{"compound": "RbAgSe4", "space_group": "P2_12_12_1", "system": "F substitutional on Se", "method": "ML-HSE06", "remark": "further charges may be stable", "ε(+/0) − Ev [eV]": 0.50}
{"compound": "La2TiIr4Ge3", "space_group": "P-4m2", "method": "ML-PBEsol", "predicted band gap [eV]": 0.00}
{"compound": "AlP3O9", "space_group": "P21/c", "method": "ML-HSE06", "predicted band gap [eV]": 7.84}
{"compound": "ZnV2F12", "space_group": "P-1", "method": "ML-r²SCAN+U+rVV10", "electron effective mass m* [m₀]": 19.2}
{"compound": "NaKPaSe6", "space_group": "P-31c", "method": "ML-r²SCAN+rVV10", "predicted band gap [eV]": 0.76}
{"compound": "amorphous Se0.73Te0.27", "method": "ML-r²SCAN+rVV10", "remark": "a learned potential made the glass", "formation energy per atom [eV per atom]": 0.10}
{"compound": "Fe2P2S", "space_group": "Pmn2_1", "method": "ML-r²SCAN+rVV10", "predicted band gap [eV]": 0.38}
{"compound": "amorphous Te0.68Ge0.22Ga0.1", "method": "ML-r²SCAN+rVV10", "remark": "a learned potential made the glass", "formation energy per atom [eV per atom]": -0.03}
{"compound": "MnNbO4", "space_group": "C2/m", "system": "calculated at 300 K", "method": "ML-r²SCAN+U", "phonon thermal conductivity of the isotopically pure crystal [W/m-K]": 8.3}
{"compound": "CaMgSi2P4", "space_group": "I-4", "system": "Mg migration by the interstitial mechanism, charge: 3, path: the easiest", "method": "ML-r²SCAN+rVV10 on a learned potential's paths", "diffusion barrier [eV]": 0.33}
{"compound": "HfGe2O6", "space_group": "P-31m", "system": "neutral missing O atom, O-rich chemical potentials", "method": "ML-r2SCAN", "defect formation energy [eV]": 5.34}
{"compound": "NaPbNdRhO6", "space_group": "P2_1", "method": "ML-r2SCAN", "enthalpy of formation [eV per atom]": -1.81}